Properties predicted by machine learning for materials that may not exist

compound; space group; system; theory; remark; result
SrAuGeN; P4/nmm; -; ML-r²SCAN; -; phonon-limited resistivity at 300 K 39.8 μΩ cm
a-(Na2O)0.74(Al2O3)0.16(P2O5)0.1; -; -; ML-r²SCAN+rVV10; a learned potential made the glass; formation energy -2.36 eV/atom
MgP2; P43212; -; ML-r²SCAN; -; formation energy -0.45 eV per atom
Ni2Mg2Sb4O11; P1; -; ML-DD-r²SCANH with spin-orbit coupling; -; predicted band gap 3.31 eV
Hf2CaF10; C2/c; -; ML-HSE06; -; predicted band gap 9.15 eV
SnBeCs2Te4; C2/c; Cs_Sn–Sn_Cs double antisite, charge: 0; ML-r²SCAN+rVV10; -; energy to exchange two nearby atoms 2.64 eV
Mg8NiHf2(113); P4/mmm; -; ML-r²SCAN; -; work function 3.80 eV
Mo4SiO8; F-43m; -; ML-HSE06; without LO-TO splitting; highest zone-center phonon 818 cm⁻¹
ordered Cd0.125Zn0.875Te(211); F-43m; -; ML-r²SCAN; -; adsorption energy of F by r2SCAN 0.21 eV
a-Si0.69Ta0.22Mg0.09O1.787N0.155; -; -; an ML model of a learned potential; -; density 3.52 g/cm³
Ta2RaO6; Pnma; -; ML-r²SCAN; -; predicted band gap 3.68 eV
InTi4N2S; F-43m; -; ML-r²SCAN; -; bulk modulus 166 GPa